# Approximate values from a learned model for real and hypothetical materials (not simulated directly)

With ML-r2SCAN, we obtain for Al2BaS6Si in #1 a highest polar longitudinal frequency of 586 cm-1.

With ML-r2SCAN, we obtain for NaNbS2 in #194 a highest polar longitudinal frequency of 410 cm-1.

With ML-r2SCAN, we obtain for CsSb4F13 in I-4 a highest polar longitudinal frequency of 594 cm-1.

With ML-PBEsol+U, we obtain for O14Ru3Sr6 in #143 a highest polar longitudinal frequency of 798 cm-1.

With ML-r2SCAN, we obtain for O6Pb2SeZn in #2 a highest polar longitudinal frequency of 881 cm-1.

Calculations on Ga2Sb4SiZn in #121 with ML-r2SCAN and r2SCAN+rVV10 yield a highest polar longitudinal frequency of 349 cm-1.

Calculations on Ag2S3Si in #9 with ML-r2SCAN and r2SCAN+rVV10 yield a highest polar longitudinal frequency of 592 cm-1.

Calculations on AsLaNiO in #129 with ML-r2SCAN yield a highest polar longitudinal frequency of 489 cm-1.